{"compound": "FeInLi2O4", "space_group": "P3_1, #144", "method": "ML-r2SCAN+U", "remark": "without LO-TO splitting", "maximum zone-center phonon frequency (no LO-TO splitting) [cm⁻¹]": 692}
{"compound": "GaS5Sr2Y", "space_group": "Cmc2_1, #36", "method": "ML-r2SCAN+rVV10", "remark": "without LO-TO splitting", "maximum zone-center phonon frequency (no LO-TO splitting) [cm⁻¹]": 396}
{"compound": "BaLaZrTaO4N2", "space_group": "Pc", "method": "ML-hybrid DFT (HSE06)", "remark": "without LO-TO splitting", "maximum zone-center phonon frequency (no LO-TO splitting) [cm⁻¹]": 908}
{"compound": "Cs2S2 (dicesium disulfide)", "space_group": "Pbam, #55", "method": "ML-HSEsol", "remark": "without LO-TO splitting", "maximum zone-center phonon frequency (no LO-TO splitting) [cm⁻¹]": 503}
{"compound": "Ta3Co16Ir", "space_group": "Pnma", "method": "ML-DFT (r2SCAN)", "remark": "without LO-TO splitting", "maximum zone-center phonon frequency (no LO-TO splitting) [cm⁻¹]": 330}
{"compound": "Ca2CoO4", "space_group": "Immm", "method": "ML-r2SCAN+U", "remark": "without LO-TO splitting", "maximum zone-center phonon frequency (no LO-TO splitting) [cm⁻¹]": 650}
{"compound": "GeHNa3O4", "space_group": "P2_1/m, #11", "method": "ML-r2SCAN+rVV10", "remark": "without LO-TO splitting", "maximum zone-center phonon frequency (no LO-TO splitting) [cm⁻¹]": 3212}
{"compound": "C4H9NO4S", "space_group": "Pc", "method": "ML-r2SCAN+rVV10", "remark": "without LO-TO splitting", "maximum zone-center phonon frequency (no LO-TO splitting) [cm⁻¹]": 3297}
{"compound": "BeCu2GeSe4", "space_group": "I-4, #82", "method": "ML-DFT (r2SCAN)", "remark": "without LO-TO splitting", "maximum zone-center phonon frequency (no LO-TO splitting) [cm⁻¹]": 467}
{"compound": "C4H14N2O10Te2V2", "space_group": "P-1", "method": "ML-r2SCAN+U+rVV10", "remark": "without LO-TO splitting", "maximum zone-center phonon frequency (no LO-TO splitting) [cm⁻¹]": 3363}
{"compound": "Mn3S4V", "space_group": "Pm-3m, #221", "method": "ML-r2SCAN+rVV10", "remark": "without LO-TO splitting", "maximum zone-center phonon frequency (no LO-TO splitting) [cm⁻¹]": 276}
{"compound": "BiO6Sr4", "space_group": "R-3c, #167", "method": "ML-DFT (r2SCAN)", "remark": "without LO-TO splitting", "maximum zone-center phonon frequency (no LO-TO splitting) [cm⁻¹]": 498}
{"compound": "Al3Cu5Ga2O10", "space_group": "C2/m, #12", "method": "ML-DFT (r2SCAN)", "remark": "without LO-TO splitting", "maximum zone-center phonon frequency (no LO-TO splitting) [cm⁻¹]": 806}
{"compound": "Ca3La2Se12Tb4", "space_group": "I-43m, #217", "method": "ML-r2SCAN+rVV10", "remark": "without LO-TO splitting", "maximum zone-center phonon frequency (no LO-TO splitting) [cm⁻¹]": 213}
{"compound": "Zr3TeSe6O2", "space_group": "P4/mmm", "method": "ML-r2SCANh", "remark": "without LO-TO splitting", "maximum zone-center phonon frequency (no LO-TO splitting) [cm⁻¹]": 523}
{"compound": "La2NiZrO6", "space_group": "P21/c", "method": "ML-hybrid DFT (HSE06)", "remark": "without LO-TO splitting", "maximum zone-center phonon frequency (no LO-TO splitting) [cm⁻¹]": 689}
{"compound": "MgNa2O4Si", "space_group": "Pc, #7", "method": "ML-DFT (r2SCAN)", "remark": "without LO-TO splitting", "maximum zone-center phonon frequency (no LO-TO splitting) [cm⁻¹]": 943}
{"compound": "Gd2S5Sn", "space_group": "Imma, #74", "method": "ML-r2SCAN+rVV10", "remark": "without LO-TO splitting", "maximum zone-center phonon frequency (no LO-TO splitting) [cm⁻¹]": 358}
{"compound": "Ba3Hf2O18W3Zr", "space_group": "P2_1, #4", "method": "ML-hybrid DFT (HSE06)", "remark": "without LO-TO splitting", "maximum zone-center phonon frequency (no LO-TO splitting) [cm⁻¹]": 930}
{"compound": "Li6CrSe2O11", "space_group": "P63/mmc", "method": "ML-DFT (r2SCAN)", "remark": "without LO-TO splitting", "maximum zone-center phonon frequency (no LO-TO splitting) [cm⁻¹]": 904}
{"compound": "Sc4InN3", "space_group": "P63/mmc", "method": "ML-DFT (r2SCAN)", "remark": "without LO-TO splitting", "maximum zone-center phonon frequency (no LO-TO splitting) [cm⁻¹]": 574}
{"compound": "BiHf2NdO7", "space_group": "Cc, #9", "method": "ML-DFT (r2SCAN)", "remark": "without LO-TO splitting", "maximum zone-center phonon frequency (no LO-TO splitting) [cm⁻¹]": 769}
{"compound": "Ni2Au3Se11O3", "space_group": "Cm", "method": "ML-r2SCAN+rVV10", "remark": "without LO-TO splitting", "maximum zone-center phonon frequency (no LO-TO splitting) [cm⁻¹]": 781}
{"compound": "Li2SeO4 (lithium selenate)", "space_group": "Pbcn, #60", "method": "ML-DFT (r2SCAN)", "remark": "without LO-TO splitting", "maximum zone-center phonon frequency (no LO-TO splitting) [cm⁻¹]": 943}
{"compound": "Ag2P2Si", "space_group": "I-42d, #122", "method": "ML-DFT (r2SCAN)", "remark": "without LO-TO splitting", "maximum zone-center phonon frequency (no LO-TO splitting) [cm⁻¹]": 484}
{"compound": "Al2O6SnZn", "space_group": "P2_1, #4", "method": "ML-DFT (r2SCAN)", "remark": "without LO-TO splitting", "maximum zone-center phonon frequency (no LO-TO splitting) [cm⁻¹]": 783}
{"compound": "CuGaSe3Zn", "space_group": "C222, #21", "method": "ML-r2SCAN+rVV10", "remark": "without LO-TO splitting", "maximum zone-center phonon frequency (no LO-TO splitting) [cm⁻¹]": 258}
{"compound": "AuLa3S6", "space_group": "P-1, #2", "method": "ML-DFT (r2SCAN)", "remark": "without LO-TO splitting", "maximum zone-center phonon frequency (no LO-TO splitting) [cm⁻¹]": 341}
{"compound": "Al2Ge4O14Sr3", "space_group": "P321, #150", "method": "ML-DFT (r2SCAN)", "remark": "without LO-TO splitting", "maximum zone-center phonon frequency (no LO-TO splitting) [cm⁻¹]": 882}
{"compound": "HoMnAs4", "space_group": "Pbam", "method": "ML-DFT (r2SCAN)", "remark": "without LO-TO splitting", "maximum zone-center phonon frequency (no LO-TO splitting) [cm⁻¹]": 270}
{"compound": "Ba2(C2O4)(HPO3)2·4H2O", "space_group": "P-1, #2", "method": "ML-DFT (r2SCAN)", "remark": "without LO-TO splitting", "maximum zone-center phonon frequency (no LO-TO splitting) [cm⁻¹]": 3621}
{"compound": "ordered In0.25Al0.75Sb", "space_group": "P-43m, #215", "method": "ML-HSEsol", "remark": "without LO-TO splitting", "maximum zone-center phonon frequency (no LO-TO splitting) [cm⁻¹]": 327}